According to ML-RPBE, the (11-20) surface of SnOsAlH2 in P63/mmc has an adsorption energy of H by RPBE of -0.29 eV.